Surrogate-model predictions

[ML-r2SCAN+rVV10] Fm-3m ScSe(100) on R-3m KYS2(10-11) (remark: this method failed a lab check: work of separation): work of separation per unit area = 0.41 J/m2
[ML-r2SCAN+rVV10] tetragonal Ca3BN3(110) with a tetragonal TiAl(101) overlayer (remark: this method failed a lab check: work of separation): work of separation per unit area = 1.83 J/m2
[ML-r2SCAN+rVV10] tetragonal BaS3(001) with a cubic TiTc(100) overlayer (remark: this method failed a lab check: work of separation): work of separation per unit area = 3.5 J/m2
[ML-r2SCAN+rVV10] orthorhombic Ag3Sn(100) with a hexagonal Mg(10-10) overlayer: work of separation per unit area = 1.67 J/m2
[ML-r2SCAN+rVV10] cubic Rb2Se(110) with a cubic CaSe(100) overlayer: work of separation per unit area = 0.39 J/m2
[ML-r2SCAN+rVV10] cubic Cu(100) with a cubic Na(110) overlayer: work of separation per unit area = 1.27 J/m2
[ML-r2SCAN+rVV10] Ce(111) coating on N-terminated ε-Fe2N-type Ta2N(−12−11) (remark: this method has passed no lab check, and failed one on pairs that react): interface separation energy = 3.28 J/m2
[ML-r2SCAN+rVV10] Li(110) coating on rutile-type SnO2(101) (remark: this method failed a lab check: a work of adhesion's change between two substrates): interface separation energy = 3.59 J/m2